Note: every value here is a machine-learned estimate of the named method's result; none was calculated or measured. Some random noise has been added.

Going by ML-HSE06, the neutral-pair binding energy for substitutional F on the Ge site with an extra Au atom between lattice sites as its nearest neighbour in SiGe, ordered as zinc blende (the real alloy is random) should be 3.5 eV.
The table lists the ML-HSE06 association energy (energy released on pairing, with all species neutral) for a defect pair in silicon with one Zr atom in an interstitial position next to C on a host lattice site as -0.03 eV.
The ML-HSE06 prediction for the interstitial-to-cluster binding energy of one Cr atom in an interstitial position trapped by a vacancy with two Si on neighbouring lattice sites in Ge (remark: all defects neutral) is 4.0 eV.
Evaluating the pair binding strength (energy by which the neutral pair lies below its separate neutral constituents) for the La-on-Ge substitution in the first coordination shell of one Sc atom in place of a host Ge atom in SiGe (F-43m) with ML-HSE06 gives 1.4 eV.
For the N-on-Si substitution and Ge at a site normally held by Si on neighbouring sites in silicon, ML-HSE06 gives the pair dissociation energy (energy needed to split the neutral pair into isolated neutral defects) as about 0.56 eV.
In this work, the defect binding energy (pair and separate parts all uncharged, positive means bound) for one Al atom in an interstitial position next to La on a host lattice site in Si at the ML-HSE06 level is about 2.7 eV.
For vanadium at a site normally held by Ge and the Fe_Si substitutional defect on neighbouring sites in SiGe, ordered as zinc blende (the real alloy is random), ML-HSE06 gives the neutral-state binding energy as 2.8 eV.
If ML-HSE06 is used for the Hf_i defect next to Re occupying one Si site in Si, the resulting pair binding strength (energy by which the neutral pair lies below its separate neutral constituents) is 1.54 eV.
Here the stepwise interstitial binding energy for interstitial Cu trapped by a vacancy whose nearest neighbours include two Ge in Si (remark: all defects neutral) is given by ML-HSE06 as 3.86 eV.
Modelling a complex of interstitial Au and Nb occupying one Si site at nearest-neighbour separation in SiGe, ordered as zinc blende (the real alloy is random) with ML-HSE06, one finds that the binding energy (drop in energy from two distant neutral defects to one neutral pair) is about 1.7 eV.
For the capture energy (drop in energy on adding one neutral interstitial to the neutral cluster) of Ge containing the Cr_i defect attached to the Al4V cluster, ML-HSE06 yields 2.51 eV.
